## Fe3Gd3Ca4As4O23 (No. 185)
ML-HSE06, on the structure from r²SCAN+U results
high-frequency dielectric constant: 3.78

## silicon strontium oxide glass (Sr/(Si+Sr) = 0.32)
ML-r²SCAN with HSE06's shift results
remark: a learned potential made the glass; this method failed a lab check
predicted optical gap E_opt from Tauc extrapolation: 6.27 eV

## Pt2Cu5Hf3O15 (No. 82), (101) surface plane
ML-r²SCAN+U+rVV10 results
valence band maximum below the vacuum level: 5.95 eV

## Hf2Ga4Si6Pt3 (No. 8), (601) surface plane
ML-r2SCAN meta-GGA results
work function Φ: 4.53 eV

## Er4Sr3Ba3Br2Cl2O10 (No. 37), at 300 K
ML-r2SCAN meta-GGA results
phonon thermal conductivity of the isotopically pure crystal: 1.74 W/m-K

## iridium (111) contact to monolayer tin selenide
ML-r²SCAN+rVV10 results
unrelaxed interfacial cleavage energy: 1.81 J m⁻²

## Ti-Hf-Zr-O glass (cation ratio Ti:Hf:Zr = 38:34:28)
ML-r2SCAN meta-GGA results
remark: a learned potential made the glass
static relative permittivity: 23.7

## YLi2KP2 (No. 164)
ML-r2SCAN meta-GGA results
formation energy from the elements: -1.08 eV per atom

## Co3Hf/a-SiO2 interface
ML-r2SCAN meta-GGA results
remark: a learned potential made the glass
work of separation with slabs frozen at the interface geometry: 1.82 J m⁻²

## Im-3m iron (110)/P6_3/mmc ruthenium (0001) interface
ML-r²SCAN+rVV10 results
remark: this method failed a lab check
work of separation (WoS): 5.67 J m⁻²

## TiEuPrO4 (No. 56)
ML-r²SCAN+U results
bulk modulus B: 143 GPa

## P6_3/mmc titanium (0001)/R-3m aluminum carbide (0001) interface
ML-r²SCAN+rVV10 results
remark: this method failed a lab check
work of separation (WoS): 2.43 J m⁻²